Estimates for ideal, clean interfaces

crystal; theory; remark; work of separation [J/m²]
orthorhombic MgGeN2(100)/rhombohedral GeTe(11-20); surrogate r2SCAN+rVV10; -; 0.9
orthorhombic Cr3C2(001)/cubic InAs(100); surrogate r2SCAN+rVV10; this method failed a lab check: work of separation; 2.8
P-3m1 PtTe2(0001) on Fm-3m ErAs(100); surrogate r2SCAN+rVV10; -; 0.6
rutile RuO2(101)/α-Ti3AlC2(0001); surrogate r2SCAN+rVV10; -; 5.7
I41/amd Zr9S2(001) on Fm-3m LaP(100); surrogate r2SCAN+rVV10; this method failed a lab check: work of separation; 1.9
Pnma NdScO3(001) on F-43m GaN(110); surrogate r2SCAN+rVV10; -; 2
Pm-3n Mo3Si(100) on I4/mmm In(001); surrogate r2SCAN+rVV10; -; 2.7
hexagonal Ru(10-10)/rhombohedral In6WO12(11-20); surrogate r2SCAN+rVV10; this method failed a lab check: work of separation; 1.8
B2 TbMg(100)/monoclinic As2Te3(001); surrogate r2SCAN+rVV10; this method failed a lab check: work of separation; 3
cubic La(111)/orthorhombic Cu2GeTe3(101); surrogate r2SCAN+rVV10; -; 2
R-3m Sr2NBr(10-14) on I-42m Cu2CdGeTe4(110); surrogate r2SCAN+rVV10; -; 0.9
cubic TbHg(110)/TaN(10-11) [P-62m]; surrogate r2SCAN+rVV10; -; 2.9
monoclinic Cu2SiS3(010)/TiO2(101) [I41/amd]; surrogate r2SCAN+rVV10; -; 1.3
TiSi2(111) [Fddd]/cubic NaCl(100); surrogate r2SCAN+rVV10; this method failed a lab check: work of separation; 0.2
Pbam Y4C5(110) on P4/mmm TiAl(101); surrogate r2SCAN+rVV10; -; 2.5
bcc Nb(100)/tetragonal Ca4As2O(001); surrogate r2SCAN+rVV10; this method failed a lab check: work of separation; 1.4